Surrogate-model predictions

Calculations on Cl on O's site next to Si on O's site in beta-Ga2O3 (space group C2/m) with estimated HSE06 yield a binding energy of the complex formed via Cl_O(+1) + Si_O(+4) → Cl_O–Si_O(+5) of -0.88 eV.
With ML-predicted HSE06, we obtain for the Be-on-B substitution in the first coordination shell of F on the N sublattice in bulk hexagonal BN (remark: shallow levels aren't counted) a ε(+1/0) above the valence band maximum of 3.78 eV.
With ML-predicted HSE06, we obtain for phosphorus migration by the interstitial mechanism in SiGe (space group F-43m) (ordered zinc-blende, charge +3) a migration barrier of 1.13 eV.
With surrogate HSE06, we obtain for a complex of a vacant As site and an extra, interstitial K atom in zinc-blende GaAs (remark: shallow levels aren't counted) a 0/-2 ionization level above the VBM of 1.27 eV.
Calculations on Fe at an interstitial site as a nearest neighbour of an interstitial K atom in alpha-quartz SiO2 with estimated HSE06 yield a binding energy of the neutral pair of 1.26 eV.
Calculations on the C_Si-Zn_Si pair in 4H-SiC (space group P63mc) with ML-HSE06 (remark: shallow levels aren't counted) yield a transition level above valence band (+1/0) of 0.07 eV.
Calculations on K on the Hf sublattice adjacent to the Al_Hf substitutional defect in monoclinic HfO2 with ML-predicted HSE06 (remark: shallow levels aren't counted) yield a thermodynamic charge transition level (0/-1) from the valence band of 1.21 eV.
With ML-predicted HSE06, we obtain for the O_Se substitutional defect and F at an interstitial site side by side in bulk 2H-WSe2 a binding energy when E_F lies at mid-gap of 0.27 eV.